(110) ZnIn2SnO6 surface (Pna21), from the bulk band edges
functional: ML-DFT (r2SCAN)
ionization potential (IP): 6.9 eV

(311) Sr3Zr6Ru3C2O20 surface (Pbcn), from the bulk band edges
functional: ML-DFT (r2SCAN)
ionization potential (IP): 4.6 eV

(100) Sr5Cr6O14 surface (P21/c), from the bulk band edges
functional: ML-hybrid DFT (HSE06)
ionization potential (IP): 4.5 eV

(130) K2Y2Ti4N6O19 surface (C2/c), from the bulk band edges
functional: ML-hybrid DFT (HSE06)
ionization potential (IP): 6.2 eV

(110) beryllium silicon nitride surface (I-42d), from the bulk band edges
functional: ML-hybrid DFT (HSE06)
ionization potential (IP): 7.7 eV

(100) Cd3Se2S surface (P4122), from the bulk band edges
functional: ML-hybrid DFT (HSE06)
ionization potential (IP): 6.3 eV

SrCl2 (Fm-3m), (111) surface, from the bulk band edges
functional: ML-r2SCAN+rVV10
ionization potential (IP): 7.7 eV

(010) W3Te2Se4 surface (Cm), from the bulk band edges
functional: ML-hybrid DFT (HSE06)
ionization potential (IP): 5.2 eV

CsNaSn2N2 (R-3m), (01-12) surface, from the bulk band edges
functional: ML-DFT (r2SCAN)
ionization potential (IP): 2.6 eV

PtF2 (P42/mnm), (201) surface, from the bulk band edges
functional: ML-hybrid DFT (HSE06)
ionization potential (IP): 7.3 eV

(001) ZrOSe surface (P4/nmm), from the bulk band edges
functional: ML-DFT (r2SCAN)
ionization potential (IP): 6.3 eV

(010) Sb4SnO7 surface (Pmn21), from the bulk band edges
functional: ML-hybrid DFT (HSE06)
ionization potential (IP): 5.7 eV

Zn3AsN (Pnma), (100) surface, from the bulk band edges
functional: ML-DFT (r2SCAN)
ionization potential (IP): 4.4 eV

(112) CdMg4Se5 surface (P4/mmm), from the bulk band edges
functional: ML-hybrid DFT (HSE06)
ionization potential (IP): 5.4 eV

(100) Ca4As3 surface (Pbam), from the bulk band edges
functional: ML-r2SCAN+rVV10
ionization potential (IP): 2.5 eV

(011) potassium diuranate surface (P1), from the bulk band edges
functional: ML-DFT (r2SCAN)
ionization potential (IP): 5.3 eV

ErO(ONa) (P21/m), (10-2) face, from the bulk band edges
functional: ML-DFT (r2SCAN)
remark: 4f levels left out
ionization potential (IP): 4.8 eV

(100) SrCaZnPAs surface (Cmc21), from the bulk band edges
functional: ML-hybrid DFT (HSE06)
ionization potential (IP): 4.0 eV

(100) C8H24Cl4N2Ca surface (Cmc21), from the bulk band edges
functional: ML-hybrid DFT (HSE06)
ionization potential (IP): 7.0 eV

(11-1) C7H10CuF6NS2 surface (C2/c), from the bulk band edges
functional: ML-r2SCAN+rVV10
ionization potential (IP): 5.2 eV

(010) Nd7S6Br9 surface (P2/c), from the bulk band edges
functional: ML-hybrid DFT (HSE06)
remark: 4f levels left out
ionization potential (IP): 6.7 eV

SrGa2Se4 (Cccm), (010) surface, from the bulk band edges
functional: ML-hybrid DFT (HSE06)
ionization potential (IP): 4.7 eV

(112) BaZn2BeO4 surface (I-42m), from the bulk band edges
functional: ML-DFT (r2SCAN)
ionization potential (IP): 4.9 eV

CaMnSbF (P4/nmm), (101) surface, from the bulk band edges
functional: ML-DFT (r2SCAN)
ionization potential (IP): 3.7 eV

(001) CoTiAs2O6 surface (C2/c), from the bulk band edges
functional: ML-hybrid DFT (HSE06)
ionization potential (IP): 6.4 eV

NaTiCr2Ag2S9 (Pmm2), (001) surface, from the bulk band edges
functional: ML-DFT (r2SCAN)
ionization potential (IP): 4.5 eV

Ca4Sb2P4SeN12 (I-43m), (100) surface, from the bulk band edges
functional: ML-hybrid DFT (HSE06)
ionization potential (IP): 5.3 eV

(10-10) LaSiO3F surface (P-62c), from the bulk band edges
functional: ML-hybrid DFT (HSE06)
ionization potential (IP): 6.9 eV

(100) SrMo2O6 surface (P21/c), from the bulk band edges
functional: ML-hybrid DFT (HSE06)
ionization potential (IP): 5.6 eV

Ba2GaNbO6 (I4/m), (101) surface, from the bulk band edges
functional: ML-DFT (r2SCAN)
ionization potential (IP): 5.0 eV

(001) CaSrTa2O7 surface (Immm), from the bulk band edges
functional: ML-hybrid DFT (HSE06)
ionization potential (IP): 6.1 eV

(010) LuTiO4 surface (C2/c), from the bulk band edges
functional: ML-hybrid DFT (HSE06)
ionization potential (IP): 8.4 eV